Estimates for ideal, clean interfaces

ML-r2SCAN+rVV10 run on orthorhombic Ru4Si3 (001)/hexagonal AlB2 (10-11) stack finished: ideal work of separation (W_sep) = 3.37 J/m^2